According to ML-r2SCAN, orthorhombic CuRhLa₂Ge₄ in Amm2, no. 38 has a shear modulus of 46.2 GPa.
At the ML-r2SCAN level, tetragonal Ni₆AsTe₂ in I4mm, no. 107 shows a shear modulus of 48.4 GPa.
According to ML-r2SCAN, triclinic RhIr₈Ni₁₂Cu₄Mg₃ in P1̄, no. 2 has a shear modulus of 92 GPa.
At the ML-r2SCAN level, trigonal Zn₃Na in P3̄m1, no. 164 shows a shear modulus of 20.0 GPa.
According to ML-r2SCAN, orthorhombic Pd₂₇Hg₅Cu₁₈Zr₁₀ in Cmm2, no. 35 has a shear modulus of 54 GPa.
According to ML-r²SCAN+rVV10, Sn2GeH12C12O12 in C2/c has a shear modulus of 8.8 GPa.
According to ML-r²SCAN+rVV10, cubic PdTmTe in F4̄3m, no. 216 has a shear modulus of 23.2 GPa.
According to ML-r2SCAN, orthorhombic Ti₃H₂ in Immm, no. 71 has a shear modulus of 45.9 GPa.